GeO12P3Sb (R3c) / ML-r2SCAN / electron effective mass m* 0.6 m_e